# ML estimates (not simulated directly)

When Mg$_4$CdO$_5$ [C2/c] is calculated with ML-r²SCAN+rVV10, the bulk modulus is 165 GPa.
We ran ML-r²SCAN+rVV10 on Ti$_3$Sn$_{10}$Ru$_2$Se$_{24}$ [P-31m] and found that its bulk modulus is 36.1 GPa.
We ran ML-DFT-r2SCAN on Ru$_2$RhF$_6$ [Pnnm] and found that its estimated band gap is 0.12 eV.
We ran an ML model of a dielectric-dependent hybrid with spin–orbit coupling on β-Al0.25Ga1.75O3/β-Al0.75In0.5Ga0.75O3 on β-AlGaO3(001) (remark: this method failed a lab check) and found that its hole barrier from the first layer into the second is -0.21 eV.
We ran ML-r²SCAN+rVV10 with HSE06 band edges on monolayer BiOI supported on graphite (remark: this method failed a lab check) and found that its electron barrier is -0.15 eV.
When the (10-14) surface of Fe4AlSi3 [R3] is calculated with ML-RPBE, the adsorption energy of C by RPBE is 2.03 eV.
When the Te_Zn + Zn_Te antisite pair in Zn$_4$TeS$_3$ [P-43m] (charge: 0) is calculated with ML-r²SCAN+rVV10, the energy to exchange two nearby atoms is 5.54 eV.
We ran ML-HSE06 with spin–orbit coupling on the In$_x$Al$_{1-x}$As (x = 0.4375)/Hg$_x$Mg$_{1-x}$S (x = 0.5) heterojunction, pseudomorphic on GaAs(001) (remark: this method failed a lab check) and found that its electron barrier from the first layer into the second is -0.87 eV.
We ran ML-DFT-r2SCAN on Ra$_2$PO$_2$N$_2$H [C2/c] and found that its hole mass is 2.73 m_e.
When CuHf4Ga6 [I-42m] is calculated with ML-DFT-r2SCAN, the plasma frequency is 2.81 eV.
We ran ML-r²SCAN and r²SCAN+rVV10 on NaLiTeSe$_3$ [P2$_1$/m] and found that its static permittivity is 32.3.
When platinum replacing vanadium in GaVO$_4$ [Cmcm] (in the growth that favours it most) is calculated with ML-r²SCAN with HSE06 band edges (remark: further charges may be stable), the formation energy with Fermi level in mid gap is 2.79 eV.
When MgSnAsP [Pna21] (at 300 K) is calculated with ML-DFT-r2SCAN, the isotopically pure lattice thermal conductivity is 14.6 W/(m K).
We ran ML-r²SCAN+D3 on As$_{23}$S$_6$Se$_{45}$Te$_{26}$ glass (remark: a learned potential made the glass) and found that its formation energy is 0.04 eV/atom.
We ran ML-DFT-r2SCAN on Mg$_2$Zr$_4$MnSe$_2$ [P-1] and found that its estimated band gap is 0.00 eV.
We ran an ML model of a learned potential on Ga$_9$Ge$_{17}$Se$_{61}$Te$_{13}$ glass and found that its density is 4.38 g/cm³.
When a neutral lanthanum monovacancy in LaAu$_3$Al [P6$_3$/mmc] (La-rich) is calculated with ML-DFT-r2SCAN, the defect formation energy is 3.71 eV.
We ran ML-DFT-PBEsol on Hf$_3$Ge$_2$Ni$_4$ [P-6m2] and found that its energy of formation is -0.65 eV per atom.
We ran ML-DFT-r2SCAN on a MgGeWO$_6$(11-24) slab [P-31c] and found that its ionization potential is 7.73 eV.
We ran ML-DFT-r2SCAN on Ba$_5$Sr$_3$ [I4/mcm] and found that its bulk modulus is 9.4 GPa.
We ran an ML model of the study of adsorption in HSE06+D4 (starting from r²SCAN's structures) on a Pb(TeO$_3$)$_2$(11-1) slab [P2$_1$/c] and found that its adsorption energy of H2O by HSE06+D4 is -0.86 eV.
We ran ML-HSE06 with spin–orbit coupling on the CdS$_{0.375}$Se$_{0.5625}$Te$_{0.0625}$/CdS$_{1-x}$Se$_x$ (x = 0.75) heterojunction, pseudomorphic on ZnSe$_{0.0625}$Te$_{0.9375}$(001) (remark: this method failed a lab check) and found that its hole barrier from the first layer into the second is 0.08 eV.
When La(001)/Cu$_2$O(111) is calculated with ML-r²SCAN+rVV10 (remark: this method failed a lab check), the work of separation is 3.32 J/m².
When ScCo$_2$RuB [P4/mmm] is calculated with ML-DFT-r2SCAN, the bulk modulus is 180 GPa.
When zirconium replacing zinc in ZnGa$_4$As$_4$S [R3m] is calculated with ML-r²SCAN with HSE06 band edges (remark: further charges may be stable), the transition level above valence band (0/-1) is 1.53 eV.
When amorphous Ga$_{0.8}$Ti$_{0.2}$O$_{1.6}$ deposited on GaN is calculated with ML-r²SCAN with hybrid band edges (remark: a learned potential made the glass; this method failed a lab check), the electron barrier is 0.94 eV.
We ran ML-r²SCAN with HSE06 band edges on Mg on Ga's site in Ga2S3 [P61] (remark: further charges may be stable) and found that its transition level above valence band (0/-1) is 0.84 eV.
We ran ML-r²SCAN+rVV10 on a neutral N vacancy in SrAlN [P4/nmm] (N-rich) and found that its defect formation energy is 2.66 eV.
We ran ML-DFT-r2SCAN on the (113) surface of TaNbTm2Al2 [Amm2] and found that its surface energy is 1.72 J/m².
When Ce2Tl3SbO9 [P-1] is calculated with ML-r²SCAN+rVV10, the shear modulus is 37.8 GPa.
We ran an ML model of a dielectric-dependent hybrid with spin–orbit coupling on SrZr0.25Sn0.75O3/Ba0.5Sr0.5HfO3 on La0.5Bi0.5ScO3(001) (remark: this method failed a lab check) and found that its electron barrier from the first layer into the second is 0.72 eV.
When a V$_{10}$Ge$_3$Si$_3$(113) slab [Fmm2] is calculated with ML-DFT-r2SCAN, the surface energy is 2.25 J/m².